Machine-learning estimates, not calculations

| Crystal | Functional | Remark | W_sep [J/m²] |
|---|---|---|---|
| Pm3̄m ZrRh₃(100)/I4̄ ZnAl₂Se₄(100) interface | ML-r2SCAN+rVV10 | this method failed a lab check: work of separation | 2.22 |
| Pm3̄m ZrIr₃(100)/C2/m CoGe(001) interface | ML-r2SCAN+rVV10 | - | 4.9 |
| P6₃/mmc NiAs(101̄0)/Pm3̄m MgPd(110) interface | ML-r2SCAN+rVV10 | - | 1.99 |
| I4₁md NbAs(001)/Pm3̄m BaMoO₃(100) interface | ML-r2SCAN+rVV10 | - | 2.89 |
| P4/nmm SnO(001)/P4₂/mnm MgH₂(100) interface | ML-r2SCAN+rVV10 | - | 0.16 |
| Pnma Ir₂Si(001)/P6₃mc ZnO(101̄0) interface | ML-r2SCAN+rVV10 | this method failed a lab check: work of separation | 1.75 |
| P6₃/mmc Pt₂Si₃(0001)/P6₃/mmc MnSb(101̄0) interface | ML-r2SCAN+rVV10 | - | 1.81 |
| Fm3̄m Mg₂Si(111)/P4₂/mnm TiO₂(100) interface | ML-r2SCAN+rVV10 | - | 1.02 |